Sc2OS2 in Ama2 / ML-r²SCAN and HSE06 / optical permittivity ε_opt 6.11
a-Sn0.61Nb0.39O2.195 / ML-r²SCAN with HSE06's shift (remark: a learned potential made the glass; this method failed a lab check) / estimated Tauc optical gap 3.64 eV